ML estimates for possibly hypothetical materials

Q: What does ML-DFT (r2SCAN) give for F3PtGa3 (C2/m)?
A: The interband ε2 (1.5 eV) is 7.4.